Approximate values: calculated results with some random noise added.

Here the segregation energy (from the interior of In0.5Ga0.5P) for Si substituting for Ga or In at the In0.5Ga0.5P/GaAs(001) interface (incorporated dose: 0.78x10^14 at/cm2) is given by approximate r2SCAN as 0.08 eV.
Using approximate r2SCAN, we find that the segregation energy (from the interior of Si) for substitutional Te on Ge or Si sites at the Si0.5Ge0.5/Si(110) interface (incorporated dose: 0.6x10^14 at/cm2) (remark: the alloy is an ordered stand-in) is 0.0 eV.
In the approximate HSE06 description of substitutional B on Ge or Si sites at the Si0.75Ge0.25/Si(001) interface (incorporated dose: 1.69x10^14 at/cm2) (remark: the alloy is an ordered stand-in), the segregation energy (from the interior of Si0.75Ge0.25) is about 0.00 eV.
Going by approximate r2SCAN, the segregation energy (from the interior of GaN) for As replacing N at the interface between Al0.25Ga0.75N and the GaN(0001) substrate (incorporated dose: 0.71x10^14 at/cm2) should be -0.02 eV.
Note that the approximate r2SCAN segregation energy (from the interior of Si0.75Ge0.25) for an interstitial fluorine impurity at the film-substrate interface of Si0.75Ge0.25 on Si(001) (incorporated dose: 1.69x10^14 at/cm2) (remark: the alloy is an ordered stand-in) is 0.0 eV.
Here the segregation energy (from the interior of GaN) for O replacing N at the interface between In0.25Ga0.75N and the GaN(0001) substrate (incorporated dose: 2.85x10^14 at/cm2) is given by approximate HSE06 as -0.50 eV.
The table lists the approximate r2SCAN segregation energy (from the interior of InP) for Zn in place of Al or In at the interface of In0.5Al0.5As on InP(001) (0.72×10¹⁴ per cm²) as about -0.09 eV.
The segregation energy (from the interior of Si0.75Ge0.25) that approximate r2SCAN assigns to Mg in place of Ge or Si at the interface of Si0.75Ge0.25 on Si(001) (1.69×10¹⁴ per cm²) (remark: the alloy is an ordered stand-in) is about 0.04 eV.
If you need the segregation energy (from the interior of Si) for Na as an interstitial at the interface of Si0.5Ge0.5 on Si(001) (0.84×10¹⁴ per cm²) (remark: the alloy is an ordered stand-in), approximate r2SCAN gives about -0.20 eV.
Approximate r2SCAN puts the segregation energy (from the interior of Al0.25Ga0.75N) for Sb in place of N at the interface of Al0.25Ga0.75N on GaN(0001) (2.85×10¹⁴ per cm²) at -0.50 eV.
When As substituting for Ge or Si at the interface of Ge grown on Si0.25Ge0.75(001) (incorporated dose: 1.59x10^14 at/cm2) (remark: the alloy is an ordered stand-in) is treated with approximate r2SCAN, the segregation energy (from the interior of Ge) is about -0.07 eV.
